Estimates, from a fitted model

# ML-estimated stiffness coefficient C11 [GPa]; ML-estimated highest Raman-active frequency [cm⁻¹]; ML-estimated enthalpy of formation [eV/atom]; ML-estimated Debye characteristic temperature [kelvin]
germanium carbide (GeC): 399 772 0.12 741
Rb2Si0.9901Te0.0099Cl6: 17.9 467 -1.84 166
HoMg2B2C: 282 775 -0.43 592
Ce0.27Ho0.73: 58 145 -0.05 157
PdSe0.5Te1.5: 124 195 -0.32 205
Mn1.944Cu0.486Fe0.47Ca0.12Al1.98Si3O12: 310 1003 -2.87 694
ruthenium tetrabromide (RuBr4): 22.0 307 -0.39 128
NaMgCl3: 52 329 -2.18 299
Cr3Sb: 201 275 -0.05 369
SZrV: 248 381 -1.17 447